# A fitted model's guesses for known or invented materials

formula; theory; density [g/cm^3]
amorphous Si22As44Se22Te12; an ML model of a learned potential; 3.95